Machine-learning estimates, not calculations

Formula  Theory  Remark  Result
I-43d Cu15Si4(100) on Pm-3m ThRh3(100)  estimated r2SCAN+rVV10  -  work of interfacial separation 4.33 J/m²
HfSi2(010)/Zr3Si(100) stack  estimated r2SCAN+rVV10  -  work of interfacial separation 3.4 J/m²
Y4C5(100)/WC(10-10) stack  estimated r2SCAN+rVV10  -  work of interfacial separation 2.27 J/m²
Sr2NBr(10-11)/SnSb2Te4(0001) stack  estimated r2SCAN+rVV10  -  work of interfacial separation 0.41 J/m²
In(101)/LaGa2(10-11) stack  estimated r2SCAN+rVV10  -  work of interfacial separation 1.56 J/m²
Ir3Si4(100)/LaOS(110) stack  estimated r2SCAN+rVV10  this method failed a lab check: work of separation  work of interfacial separation 2.21 J/m²
ZrIr3(100)/GaSe(0001) (P6_3/mmc) stack  estimated r2SCAN+rVV10  this method failed a lab check: work of separation  work of interfacial separation 1.21 J/m²
body-centered cubic W(111)/Ag2SO4(001) stack  estimated r2SCAN+rVV10  this method failed a lab check: work of separation  work of interfacial separation 2.36 J/m²
FeSn(10-10)/ZnO(10-10) stack  estimated r2SCAN+rVV10  this method failed a lab check: work of separation  work of interfacial separation 1.37 J/m²
Rb2O(111)/CaAgP(10-10) stack  estimated r2SCAN+rVV10  -  work of interfacial separation 1.08 J/m²
VNi3(101)/CaIr2P2(10-10) stack  estimated r2SCAN+rVV10  this method failed a lab check: work of separation  work of interfacial separation 3.41 J/m²
CoPt(001)/ZrTe(11-20) stack  estimated r2SCAN+rVV10  -  work of interfacial separation 2.91 J/m²
HoHg(111)/rhombohedral Ga2O3(0001) stack  estimated r2SCAN+rVV10  this method failed a lab check: work of separation  work of interfacial separation 3.39 J/m²
P63/mmc V2AlC(0001) on P2/c ZnWO4(110)  estimated r2SCAN+rVV10  this method failed a lab check: work of separation  work of interfacial separation 2.95 J/m²
Al3Sc(111) on top of TiAl-terminated Ti3AlC(001)  estimated r2SCAN+rVV10  this method has passed no lab check, and failed one on pairs that react  work of separation (WoS) 2.53 J/m²
P63/mcm Ti5Si3(10-10) on Fm-3m LaMg3(100)  estimated r2SCAN+rVV10  -  work of interfacial separation 2.41 J/m²